Estimated by a model fitted to DFT

1. ZnO (space group P63mc), In migration by the interstitial mechanism, wurtzite, charge +3: ML-DFT-r2SCAN migration barrier 0.99 eV
2. hexagonal GaN, complex of a silicon-for-nitrogen substitution and lithium in an interstitial position: surrogate DFT-HSE06 (remark: shallow levels aren't counted) (+2/+1) level relative to the valence band maximum 0.78 eV
3. bixbyite In2O3 (space group Ia-3), C on In's site next to C on O's site: surrogate DFT-HSE06 (remark: shallow levels aren't counted) (+2/+1) level relative to the valence band maximum 2.57 eV
4. SiC (space group F-43m), Ni migration by the vacancy mechanism, 3C, on C's site, paired with a vacancy of C, charge +1: surrogate DFT-r2SCAN migration barrier 5.33 eV
5. cubic B1 N1 (space group F-43m), complex of a fluorine-for-nitrogen substitution and a vacant nitrogen site: ML-predicted DFT-HSE06 binding energy (isolated defects minus complex) for Fermi level at the conduction band minimum 1.44 eV
6. monoclinic ZrO2 (space group P21/c), Ca on Zr's site next to In on Zr's site: ML-predicted DFT-HSE06 (remark: shallow levels aren't counted) (-1/-3) level's depth below the conduction band minimum 3.54 eV
7. CaF2 (space group Fm-3m), N migration by the interstitial mechanism, fluorite-type, charge +3: surrogate DFT-r2SCAN migration barrier 0.94 eV
8. monoclinic HfO2 (space group P21/c), Mg on Hf's site next to interstitial O: surrogate DFT-HSE06 (remark: shallow levels aren't counted) (0/-2) level relative to the valence band maximum 1.73 eV
9. antiferrodistortive SrTiO3, complex of an aluminum-for-titanium substitution and a tungsten-for-titanium substitution: surrogate DFT-HSE06 binding energy (isolated defects minus complex) for Fermi level at the host's own trapped hole's level -0.03 eV
10. zinc blende GaAs (space group F-43m), complex of a scandium-for-gallium substitution and chromium in an interstitial position: surrogate DFT-HSE06 binding energy (isolated defects minus complex) for (Sc_Ga-Cr_i)[+2] from Sc_Ga[0] + Cr_i[+2] 0.24 eV
11. zinc-blende SiGe (space group F-43m), Ru on Si's site next to interstitial Li, an ordered alloy: ML-estimated DFT-HSE06 (remark: shallow levels aren't counted) (+1/0) level relative to the valence band maximum 0.58 eV
12. cubic Te1 Zn1 (space group F-43m), interstitial selenium (Se_i) diffusion, zinc-blende, net charge 0: ML-DFT-HSE06 migration barrier 0.72 eV
13. tetragonal O1 Sn1 (space group P4/nmm), interstitial bromine (Br_i) diffusion, tetragonal, singly negative: surrogate DFT-r2SCAN migration barrier 0.24 eV
14. α-quartz SiO2 (space group P3_221), complex of a rhenium-for-silicon substitution and sodium in an interstitial position: ML-predicted DFT-HSE06 (remark: shallow levels aren't counted) (+2/+1) level's depth below the conduction band minimum 4.72 eV
15. 2H-WSe2, complex of a boron-for-tungsten substitution and copper in an interstitial position: ML-estimated DFT-HSE06 binding energy (isolated defects minus complex) for neutral defects 1.92 eV
16. rhombohedral LaAlO3, complex of an iodine-for-oxygen substitution and a silicon-for-lanthanum substitution: ML-predicted DFT-HSE06 binding energy (isolated defects minus complex) for (I_O-Si_La)[0] from I_O[+1] + Si_La[-1] 1.25 eV